According to ML-r2SCAN, RhTi on amorphous HfO2 with 2 O/nm² between them (remark: a learned potential made the glass; this method failed a lab check) has a Φ$_{m}$,eff of 3.99 eV.
According to ML-r2SCAN, Rb3Mg4TlSn2S11 (P4122) has an optical dielectric constant calculated with r2SCAN of 4.94.
According to ML-r2SCAN+rVV10, CeBr$_{3}$Cl (C2/m, #12) (remark: without LO-TO splitting) has a maximum zone-center phonon frequency (no LO-TO splitting) of 245 cm^-1.
According to ML-r2SCAN+rVV10, rhombohedral Ba$_{3}$As$_{2}$O$_{8}$(0001) covered by hexagonal CuS(0001) (remark: this method failed a lab check) has a separation work of 0.56 J m⁻².
According to ML-HSE06, CaSiAs2 (I-42d) has a predicted bandgap energy of 1.52 eV.
According to ML-r2SCAN, the (110) face of Nd$_{3}$GeN$_{3}$ (P4/nmm, #129) has a hydrogen adsorption energy calculated with the r²SCAN functional of -0.77 eV.
At the ML-r2SCAN level, pyrochlore Bi$_{2}$Ru$_{2}$O$_{7}$ (remark: without LO-TO splitting) shows a maximum zone-center phonon frequency (no LO-TO splitting) of 656 cm^-1.
According to ML-r2SCAN+rVV10 with HSE06 band edges, Pnnm OsSb2(101) on Cmcm CaSO4(100) has a valence band offset E$_{v}$(OsSb$_{2}$) − E$_{v}$(CaSO$_{4}$) of 4.22 eV.